Surrogate-model predictions

| Compound | Symmetry | System | Method | Remark | Result |
|---|---|---|---|---|---|
| monoclinic HfO2 | P21/c | W on Hf's site next to W on Hf's site | ML-HSE06 hybrid DFT | shallow levels aren't counted | (-1/-2) level relative to the valence band maximum 5.05 eV |
| SiC | P63mc | Fe migration by the vacancy mechanism, 4H, on C's site, paired with a vacancy of C, charge +1 | ML-estimated r2SCAN meta-GGA | - | migration barrier 4.55 eV |
| α-quartz SiO2 | P3221 | germanium-beryllium pair (Ge_Si–Be_Si) | surrogate HSE06 hybrid DFT | - | binding energy for Be_Si^{-2} + Ge_Si^{0} -> (Be_Si–Ge_Si)^{-2} (positive means attraction) 0.14 eV |
| monoclinic ZrO2 | P21/c | interstitial H next to interstitial N | ML-predicted HSE06 hybrid DFT | - | binding energy for H_i^{-1} + N_i^{-2} -> (H_i–N_i)^{-3} (positive means attraction) -0.13 eV |
| Al2O3 | C2/m | Ru_i diffusion, θ-phase, neutral charge state | surrogate HSE06 hybrid DFT | - | migration barrier 0.65 eV |